Estimated by a model fitted to DFT

surrogate r²SCAN+rVV10 run on FeSn(20-21)/TiB2(0001) interface finished: ideal work of separation = 3.64 J/m2
surrogate r²SCAN+rVV10 run on ThN(100)/NbP(001) interface finished: ideal work of separation = 2.61 J/m2
surrogate r²SCAN+rVV10 run on TaMoN(001)/SrNb4O6(001) interface finished: ideal work of separation = 1.93 J/m2
surrogate r²SCAN+rVV10 run on IrO2(100)/InTe(100) interface finished: ideal work of separation = 1.65 J/m2
surrogate r²SCAN+rVV10 run on TmAu(100)/BaS3(001) interface (remark: this method failed a lab check: work of separation) finished: ideal work of separation = 3.33 J/m2
surrogate r²SCAN+rVV10 run on LaAsTe(001)/RbTmO2(10-11) interface finished: ideal work of separation = 0.59 J/m2
surrogate r²SCAN+rVV10 run on Mo5Si3(110)/V3Si(110) interface finished: ideal work of separation = 5.58 J/m2
surrogate r²SCAN+rVV10 run on TaIrTe4(001)/CuMnAs(100) interface finished: ideal work of separation = 0.9 J/m2
surrogate r²SCAN+rVV10 run on Ir(110)/RbF(100) interface (remark: this method failed a lab check: work of separation) finished: ideal work of separation = 0.71 J/m2
surrogate r²SCAN+rVV10 run on BaCl2(001)/BaAl2O4(0001) interface finished: ideal work of separation = 1.09 J/m2
surrogate r²SCAN+rVV10 run on FePt(100)/WB(001) interface finished: ideal work of separation = 4.82 J/m2
surrogate r²SCAN+rVV10 run on TbMg(100)/ZnO(11-20) interface (remark: this method failed a lab check: work of separation) finished: ideal work of separation = 3.39 J/m2
surrogate r²SCAN+rVV10 run on V5Si3(110)/Ca4As2O(001) interface (remark: this method failed a lab check: work of separation) finished: ideal work of separation = 1.45 J/m2
surrogate r²SCAN+rVV10 run on In(101)/Pd-terminated PdCoO2(0001) (remark: this method has passed no lab check, and failed one on pairs that react) finished: ideal work of separation = 3.59 J/m2
surrogate r²SCAN+rVV10 run on P4/mmm TiAlN2(001) [rock salt (100)] on I-42d AgAlTe2(103) (remark: this method failed a lab check: work of separation) finished: ideal work of separation = 1.05 J/m2
surrogate r²SCAN+rVV10 run on Fm-3m Mg2Sn(110) on Pnma GdScO3(001) finished: ideal work of separation = 1.28 J/m2